Estimates, from a fitted model

Tb3NbO7 (RT): ML-estimated indentation hardness = 10.8 GPa
In addition, the ML-estimated hardness of H6NO4V is 5.4 gigapascals.
"HfMo (space group Im-3m)","ML-estimated hardness","1.95 GPa"